Estimates, from a fitted model

For each compound: ML-estimated thermal conductivity [W/(m K)]; ML-estimated Debye temperature Θ_D [K]; ML-estimated Young's modulus [GPa]; ML-estimated bulk modulus B [GPa]
KY(TeO4)2 | 2.89 357 101 84
Zr2PdS4 | 2.14 259 71 90
AlS | 11.6 323 53 31.9
Mg8Sn3Si | 3.84 385 82 44.9
VSnSc | 5.5 321 121 91
LiBeVO4 | 5.3 572 107 68
Ag1.98Na0.02P2H2O7 | 1.06 278 39.6 45.1
ZnSnP0.1As1.9 | 3.48 286 84 63
ZnCu2S2 | 1.29 290 89 83
Hg0.98Zn0.02Se | 1.17 148 38.7 53
MgBi | 16.2 159 40.3 35.3
BaNa2S2 | 3.20 290 55 35.0
Mg2Ge0.22Si0.78 | 4.06 550 108 55
SrPr2PdO5 | 2.23 377 162 132
Hf3Mn3N4 | 12.1 447 297 195
Sc0.4Yb1.6Ge2O7 (C2/m) | 3.61 454 176 150
HgAsPdSe5 | 1.02 161 36.2 30.0
KI0.99Br0.01 | 2.27 129 14.7 12.2
Ni3Cu2Se2 | 7.9 272 99 106
Gd2.83Pb0.17Fe5O12 | 3.88 481 177 155
NbSe1.5S0.5 | 4.73 229 68 48.3
Ca1.008Mg0.984Fe0.005Mn0.0004Zn0.0026C2O6 | 5.6 582 118 97
Ag5RbTe3 | 0.193 136 29.9 34.6
Mg2Sn2Yb (P-3m1) | 4.71 236 59 43.3
Ca2.97Fe0.03Al2Si3O12H0.28 | 6.0 815 255 165
BeSiAs2 | 63 457 142 87
Cs1.9Rb0.1NaYbCl6 | 0.95 184 30.3 21.8
Bi4Se3O | 0.56 157 52 54
Nb2PtSe5 | 2.51 193 56 56
Ba2NdScO5 | 1.50 363 135 103
La2SiAs | 2.14 274 94 71
Sm2ZnS4 | 1.88 276 76 66